Machine-learning estimates, not calculations

D0a Cu3Al (100) on a γ-Ca2GeO4 (100) substrate was studied in ML-estimated r2SCAN+rVV10 (remark: this method failed a lab check: work of separation), where its W_sep equals 0.84 J/m^2. a Mo (110)/SnO2-terminated BaSnO3 (001) (cubic perovskite structure) stack was studied in ML-estimated r2SCAN+rVV10 (remark: this method failed a lab check: a work of adhesion's change between two substrates), where its W_sep equals 2.49 J/m^2. P63/mmc VP(10-10) on C2/m CuAl(10-1) was studied in ML-estimated r2SCAN+rVV10, where its W_sep equals 2.17 J/m^2. cubic CaO (100) on an A-Nd2O3 (0001) substrate was studied in ML-estimated r2SCAN+rVV10, where its W_sep equals 0.85 J/m^2.